A machine-learned model estimated all of the following values to approximate the stated functional; they are not calculations or measurements. Some random noise has been added.

In the case of a layer of Mg(0001) on a substrate of ZrC(001) with C at 1.14 monolayer coverage sandwiched between them (remark: this method has passed no lab check, and failed one on pairs that react), the work of adhesion (energy per area to part the interface into relaxed surfaces, leaving the impurity where the energy is lower) from surrogate r2SCAN+rVV10 is about 1.0 J/m2.
Question: For the TiAl(101)/IrO2(100) interface with H at 0.90 monolayer coverage (remark: not checked against measurements), what is the work of separation (relaxed separated slabs minus the joined interface, per unit area, with the impurity on its preferred side) in surrogate r²SCAN? Answer: 3.7 J/m2.
If you need the work of adhesion (energy per area to part the interface into relaxed surfaces, leaving the impurity where the energy is lower) for the interface between In(101) and LaGaO3(120) containing 2.7 atoms/nm² of O (remark: this method failed a lab check: a work of adhesion's change between two substrates), surrogate r2SCAN+rVV10 gives 1.3 J/m2.
Modelling a film of Ta(110) on MgAl2O4(001) with 3.1 atoms/nm² of H at the interface (remark: this method failed a lab check: a work of adhesion's change between two substrates) with surrogate r2SCAN+rVV10, one finds that the separation energy per unit area (after relaxation, impurity kept on the side that minimizes the energy) is 0.9 J/m2.
The predicted relaxed work of adhesion for Au(001) in contact with MgGa2O4(001) across an interface containing S at a dose of 1.3e15 cm^-2 (remark: not checked against measurements), using surrogate r²SCAN, is about 0.1 J/m2.
For the interfacial work of separation (both surfaces relaxed, impurity retained by the one that binds it more strongly) of tungsten carbide-type TaN(10-10) coated with Sn(100), with 4.0 atoms/nm² of Cr at the boundary (remark: this method has passed no lab check, and failed one on pairs that react), surrogate r2SCAN+rVV10 yields about 1.7 J/m2.
As for ZrC(110) covered first with F at a dose of 3.2e14 cm^-2 and then with W(110) (remark: not checked against measurements), the separation energy per unit area (after relaxation, impurity kept on the side that minimizes the energy) with surrogate r²SCAN comes out at about 2.64 J/m2.
We consider an overlayer of Mo(110) on tetragonal zirconia-type HfO2(101) with 3.0 atoms of H per square nanometre at the buried interface (remark: this method failed a lab check: a work of adhesion's change between two substrates), for which the surrogate r2SCAN+rVV10 work of separation (relaxed separated slabs minus the joined interface, per unit area, with the impurity on its preferred side) is 1.70 J/m2.
